| compound | space group | case | functional | remark | result |
|---|---|---|---|---|---|
| P63/mmc AuSn(10-10) on F-43m GaP(110), fit 2 | - | - | ML-r2SCAN+rVV10 with HSE06 band edges | this method failed a lab check | electron barrier 1.42 eV |
| Zr2Cu on 4H-SiC(000-1) | - | - | ML-r2SCAN with HSE06 band edges | this method failed a lab check | electron barrier 1.30 eV |
| HfMnB$_{3}$ | Cmcm | diffusion of interstitial boron, path: the easiest | ML-r2SCAN on a learned potential's paths | - | migration barrier 1.29 eV |
| Y$_{2}$Pd$_{4}$InAl | P$\bar{3}$m1 | - | ML-GGA-PBEsol | - | resistivity at 300 K 17.6 μΩ cm |